ML-r2SCAN+U predicts that Sr2O3 [C2/c, #15] has a vibrational contribution to the free energy at 600 K of -103 meV per atom. ML-r²SCAN predicts that Ca2GeN2 [Cmce, #64] has a vibrational contribution to the free energy at 600 K of -73 meV per atom.